At the ML-r²SCAN on a learned potential's paths level, Cu migration by the interstitial mechanism in In3CuGeBiS8 in P4mm (path: the easiest) shows a migration barrier E_m of 0.4 eV.
According to ML-r²SCAN on a learned potential's paths, vacancy-mediated Pd self-diffusion in palladium titanium oxide PdTi2O5 in Pbam (ion charge: 2, path: the easiest) has a migration barrier E_m of 1.5 eV.